# Neural-network predictions for possibly hypothetical materials (not simulated directly)

Calculations on Fm-3m Ir(111) on top of Pa-3 FeS2(100) with ML-r2SCAN+rVV10 (remark: this method failed a lab check) yield a separation work of 2.57 J/m^2.
With ML-r2SCAN+rVV10, we obtain for P63/mmc InGaO3(0001) on P63mc Ru7B3(0001) (remark: this method failed a lab check) a separation work of 2.23 J/m^2.
Calculations on I-42d CuBS2(110) on top of Fm-3m NaF(100) with ML-r2SCAN+rVV10 (remark: this method failed a lab check) yield a separation work of 0.20 J/m^2.
Calculations on P63/mmc Tm(0001) on top of P2/c InTaO4(010) with ML-r2SCAN+rVV10 (remark: this method failed a lab check) yield a separation work of 3.56 J/m^2.
With ML-r2SCAN+rVV10, we obtain for P63/mmc Sr(0001) on C2/c GdNbO4(010) (remark: this method failed a lab check) a separation work of 0.92 J/m^2.
With ML-r2SCAN+rVV10, we obtain for Fm-3m Al(111) on top of P21/c LaTaO4(001), lattice match 2 (remark: this method failed a lab check) a separation work of 0.94 J/m^2.
With ML-r2SCAN+rVV10, we obtain for Pnma Ni3B(011) on top of P-3m1 CaO2H2(0001), lattice match 2 (remark: this method failed a lab check) a separation work of 0.84 J/m^2.
With ML-r2SCAN+rVV10, we obtain for Fm-3m ErAs(100) on top of Fddd TiSi2(010), lattice match 3 (remark: this method failed a lab check) a separation work of 1.42 J/m^2.
Calculations on I41md NbAs(001) on P2/c Lu2WO6(001) with ML-r2SCAN+rVV10 (remark: this method failed a lab check) yield a separation work of 2.78 J/m^2.
Calculations on Pnma Ru2Si(001) on top of Pnma CaH2(100) with ML-r2SCAN+rVV10 (remark: this method failed a lab check) yield a separation work of 2.00 J/m^2.
Calculations on R-3m BaTiF6(11-20) on top of I-42d CuInSe2(110) with ML-r2SCAN+rVV10 (remark: this method failed a lab check) yield a separation work of 0.28 J/m^2.
With ML-r2SCAN+rVV10, we obtain for P-6m2 MoP(10-11) on P21/c ZrO2(110) (remark: this method failed a lab check) a separation work of 1.55 J/m^2.